Estimated by a model fitted to DFT

| Compound | Functional | Remark | Work of separation [J/m²] |
|---|---|---|---|
| Cr(110) bonded to PtSi(111) (MnP structure) | ML-r²SCAN+rVV10 | this method has passed no lab check, and failed one on pairs that react | 3.4 |
| orthorhombic SrH2(100) on an orthorhombic BaZnOS(011) substrate | ML-r²SCAN+rVV10 | - | 0.8 |
| P63/mmc Cr2AlC(10-10) on Pm-3m TbZn(100) | ML-r²SCAN+rVV10 | - | 2.9 |
| trigonal CaZn2P2(10-11) on an orthorhombic Ba3P4(010) substrate | ML-r²SCAN+rVV10 | - | 0.7 |
| anti-Ruddlesden-Popper Ca4P2O(101) on a trigonal BeF2(10-10) substrate | ML-r²SCAN+rVV10 | - | 1.1 |
| trigonal CaMg2N2(0001) on a matlockite-type PbBrF(001) substrate | ML-r²SCAN+rVV10 | - | 0.3 |
| Im-3m Nb(100) on I4/mcm CoSn2(110) | ML-r²SCAN+rVV10 | - | 3.4 |
| orthorhombic Cu2GeTe3(121) on an orthorhombic SiS2(100) substrate | ML-r²SCAN+rVV10 | this method failed a lab check: work of separation | 0.2 |
| hexagonal Nb5N6(10-12) on an α-Th(100) substrate | ML-r²SCAN+rVV10 | - | 3 |
| CuAu(101) bonded to CdF2(110) (fluorite structure) | ML-r²SCAN+rVV10 | this method failed a lab check: a work of adhesion's change between two substrates | 0.9 |
| tetragonal MoSi2(110) on an antifluorite Na2Te(111) substrate | ML-r²SCAN+rVV10 | this method failed a lab check: work of separation | 0.6 |
| TiN(001) bonded to PtSi(210) (MnP structure) | ML-r²SCAN+rVV10 | this method has passed no lab check, and failed one on pairs that react | 1.6 |
| Pm-3m YZn(111) on I-42d SiO2(101) | ML-r²SCAN+rVV10 | this method failed a lab check: work of separation | 2.9 |
| fluorite-type DyH2(110) on an orthorhombic Sr2SnS4(100) substrate | ML-r²SCAN+rVV10 | this method failed a lab check: work of separation | 1 |
| Ce(001) bonded to HfO2(110) (polar orthorhombic hafnia structure) | ML-r²SCAN+rVV10 | this method failed a lab check: a work of adhesion's change between two substrates | 2 |
| orthorhombic ThS2(100) on a cubic BaO(100) substrate | ML-r²SCAN+rVV10 | - | 0.4 |
| α2-Ti3Al(10-10) on a L10 NbIr(101) substrate | ML-r²SCAN+rVV10 | - | 5 |
| I41md NbAs(001) on R-3c Fe2O3(10-11) | ML-r²SCAN+rVV10 | this method failed a lab check: work of separation | 3.6 |
| CuZn(110) on B-ended MoB2(0001) (rhombohedral MoB2 structure) | ML-r²SCAN+rVV10 | this method has passed no lab check, and failed one on pairs that react | 2.9 |
| hexagonal Be(0001) on a cubic K2PdCl6(111) substrate | ML-r²SCAN+rVV10 | this method failed a lab check: work of separation | 0.7 |
| trigonal CaCd2As2(10-11) on a cubic RbMnF3(100) substrate | ML-r²SCAN+rVV10 | - | 0.8 |
| cubic RuAl(110) on a sulvanite-type Cu3TaTe4(110) substrate | ML-r²SCAN+rVV10 | this method failed a lab check: work of separation | 1.3 |
| fcc Pt(100) on a tetragonal V3B2(110) substrate | ML-r²SCAN+rVV10 | - | 6.4 |
| hcp Er(10-10) on a cubic LaRh2(100) substrate | ML-r²SCAN+rVV10 | - | 3.5 |
| cubic YSb(100) on a tetragonal MgF2(100) substrate | ML-r²SCAN+rVV10 | this method failed a lab check: work of separation | 0.5 |
| I4/mcm Ta2Ni(101) on P42/mnm RuO2(110) | ML-r²SCAN+rVV10 | - | 4.9 |
| cubic CoSi2(110) on an orthorhombic YSi(010) substrate | ML-r²SCAN+rVV10 | - | 2.4 |
| cubic V3Sb(100) on a tetragonal HfO2(001) substrate | ML-r²SCAN+rVV10 | this method failed a lab check: work of separation | 2.1 |
| rhombohedral Bi3Se4(0001) on an A15 Nb3Au(111) substrate | ML-r²SCAN+rVV10 | - | 3.3 |
| P4/nmm Ba2OTe(001) on Fm-3m KF(100) | ML-r²SCAN+rVV10 | - | 0.3 |
| P3112 V6C5(0001) on P-62m TaN(10-10) | ML-r²SCAN+rVV10 | - | 4.7 |
| monoclinic Nb2O5(100) on a rhombohedral BiAlO3(11-20) substrate | ML-r²SCAN+rVV10 | - | 1.2 |